Learned estimates of DFT results for materials that may not exist (not simulated directly):

N<sub>2</sub>OTi<sub>2</sub> (No. 1), Mg<sub>Ti</sub> center by an ML model of the study of a defect (r2SCAN, against HSE06's band edges) (remark: further charges may be stable) -> defect formation energy for a midgap Fermi level, minimized over the allowed atomic chemical potentials 2.4 eV
CuSb<sub>3</sub>Zr<sub>2</sub> (112) (No. 115) by ML-r²SCAN -> WF 4.4 eV
NaTaO3/YScO3 on AgNbO3(001) by an ML model of a dielectric-dependent hybrid+SOC (remark: this method failed a lab check) -> conduction band discontinuity ΔE<sub>c</sub> (positive if higher in YScO<sub>3</sub>) 2.7 eV
C<sub>2</sub>Nd<sub>2</sub>Se (101) (No. 15) by ML-r²SCAN -> γ<sub>surf</sub> 0.7 J/m^2
P<sub>2</sub>S<sub>2</sub>Te (No. 173) by ML-optB86b-vdW -> E<sub>f</sub> 0.0 eV atom⁻¹
tetragonal MgF<sub>2</sub>(101) deposited on orthorhombic SrCaGe(101), coincidence cell 3 by ML-r2SCAN+rVV10 with HSE06 band edges -> valence band discontinuity ΔE<sub>v</sub> (positive if higher in MgF<sub>2</sub>) -6.8 eV
Co<sub>4</sub>La<sub>2</sub>Y (01-12) (No. 166) by ML-r²SCAN -> WF 2.8 eV
Hf24SnGe7O64 (P-42m), Nb on Hf's site by ML-r2SCAN with HSE06 band edges (remark: further charges may be stable) -> trap level E<sub>t</sub> − E<sub>v</sub> (+/0) 3.7 eV
AlO<sub>4</sub>P (No. 2), P<sub>Al</sub> center, in the growth that favours it most by ML-r2SCAN with HSE06 band edges (remark: further charges may be stable) -> defect formation energy with E<sub>F</sub> halfway between the VBM and CBM 2.1 eV
Ca6Np3Cr3Ga4Sb2S26 (P-1) by ML-r²SCAN -> predicted bandgap energy 0.8 eV
OSnSrTe (No. 57), V<sub>O</sub> center by ML-r2SCAN with HSE06 band edges (remark: further charges may be stable) -> trap level E<sub>t</sub> − E<sub>v</sub> (0/-) 1.7 eV
Rh(001)/Ga<sub>2</sub>O<sub>3</sub>(01−12) (corundum type) interface by ML-r2SCAN+rVV10 with HSE06 band edges -> φ<sub>Bn</sub> 1.6 eV
Sr3GeO (P63/m) by ML-HSE06 -> E<sub>f</sub> -1.4 eV atom⁻¹
AgCu<sub>2</sub>RbSe<sub>2</sub> (No. 12) by ML-r2SCAN+rVV10 -> electron effective mass 0.4 mₑ
Al0.125Ga0.875Sb/In0.4375Al0.5625Sb on InP(001) by ML-HSE06+SOC (remark: this method failed a lab check) -> valence band discontinuity ΔE<sub>v</sub> (positive if higher in Al<sub>0.125</sub>Ga<sub>0.875</sub>Sb) 0.1 eV
ordered Ta<sub>2</sub>ScGa<sub>0.5</sub>Al<sub>0.5</sub> (No. 127) by ML-r²SCAN -> resistivity ρ at 300 K 81 uOhm cm